Predictions of a model fitted to DFT for known or invented materials (not simulated directly).

[ML-r2SCAN meta-GGA] Sr3AlN3 (space group R3m, no. 160): mean electron mass = 0.32 m_e
[ML-r2SCAN meta-GGA] NaZrAsO5 (space group C2/c): mean electron mass = 0.62 m_e
[ML-r2SCAN meta-GGA] Os2Si3 (space group Pbcn, no. 60): mean electron mass = 0.90 m_e
[ML-r2SCAN meta-GGA] MgZnPtO4 (space group P4122, no. 91): mean electron mass = 0.89 m_e